Estimated by a model fitted to DFT

Formula, Functional, Remark, Work of interfacial separation [J/m²]
R3m CsGeI3(11-20) on Imma NiFe2O4(100) [spinel (110)], estimated r2SCAN+rVV10, -, 0.62
Pnma SrHfO3(001)/I4/mmm Bi2O2Se(103), estimated r2SCAN+rVV10, -, 1.31
Pm-3m FeRh(100) on P42/mnm SnO2(100), estimated r2SCAN+rVV10, this method failed a lab check: work of separation, 2.97
Pm-3m VRh3(100)/Pm-3m ZrRu(100), estimated r2SCAN+rVV10, -, 4.81
P-62m TaN(10-11)/P2_1/m ZrS3(001), estimated r2SCAN+rVV10, this method failed a lab check: work of separation, 1.02
Fm-3m Co(110)/F-43m ZnSe(110), estimated r2SCAN+rVV10, this method failed a lab check: work of separation, 1.59
P6_3/mmc Nd(0001)/Pm-3m NdZn(111), estimated r2SCAN+rVV10, -, 2.08
Pnma Cr3C2(101)/F-43m TiCoSb(110), estimated r2SCAN+rVV10, this method failed a lab check: work of separation, 3.32